Approximate values from a learned model for possibly hypothetical materials (not first-principles results)

Pa2Tl2Si3O14 (Fmm2, No. 42)
functional: ML-r2SCAN
bulk modulus: 133 GPa

Ca3Zr3Ta13Al9 (Pmmm, No. 47)
functional: ML-r2SCAN+rVV10
bulk modulus: 111 GPa

Zr6ZnSb2 (P-62m, No. 189)
functional: ML-r2SCAN+rVV10
bulk modulus: 119 GPa

KSrTaTcO6 (Cmmm, No. 65)
functional: ML-r2SCAN
bulk modulus: 191 GPa

BaSc2S4 (Cmcm, No. 63)
functional: ML-r2SCAN+rVV10
bulk modulus: 75 GPa

V3CrRu4 (Cmmm, No. 65)
functional: ML-r2SCAN
bulk modulus: 249 GPa

Ba3MnHf2O9 (P-3m1, No. 164)
functional: ML-r2SCAN+U
bulk modulus: 170 GPa

SrZrSc4In10Pt4 (P4/mmm, No. 123)
functional: ML-r2SCAN
bulk modulus: 86 GPa

TiPd5Ag2 (I4/mmm, No. 139)
functional: ML-r2SCAN
bulk modulus: 161 GPa

ordered Mg0.5Cd0.5In2S4 (R3m, No. 160)
functional: ML-r2SCAN
bulk modulus: 72 GPa

ordered Ba2Ge3Te0.5S0.5Ru4 (Amm2, No. 38)
functional: ML-r2SCAN
bulk modulus: 73 GPa

ordered Mg0.8Cd0.2Se (R3m, No. 160)
functional: ML-r2SCAN+rVV10
bulk modulus: 51 GPa

Re4Cu3Sb2O14 (P-1, No. 2)
functional: ML-r2SCAN+U
bulk modulus: 105 GPa

LaMg2Mn3 (P6/mmm)
functional: ML-r2SCAN
bulk modulus: 48 GPa

CaFeIn (P-62m, No. 189)
functional: ML-r2SCAN
bulk modulus: 52 GPa

Zr3GaPdPtAl3 (P-6, No. 174)
functional: ML-r2SCAN
bulk modulus: 143 GPa

Sr2Si (Pnma, No. 62)
functional: ML-r2SCAN
bulk modulus: 31 GPa

NbPdCuN (F-43m, No. 216)
functional: ML-r2SCAN
bulk modulus: 216 GPa

Sc6Ta21Ga5 (R-3, No. 148)
functional: ML-LDA
bulk modulus: 158 GPa

TiV5Sb2 (Pmmm, No. 47)
functional: ML-LDA
bulk modulus: 186 GPa

Na4Li8Cl3 (Pm-3m, No. 221)
functional: ML-r2SCAN+rVV10
bulk modulus: 14 GPa

CuMo2O7 (P2/c, No. 13)
functional: ML-r2SCAN
bulk modulus: 35 GPa

Ruddlesden–Popper Cs3Cd2Cl7
functional: ML-r2SCAN
bulk modulus: 25 GPa

Pd2AuGa (P4/mmm, No. 123)
functional: ML-r2SCAN
bulk modulus: 166 GPa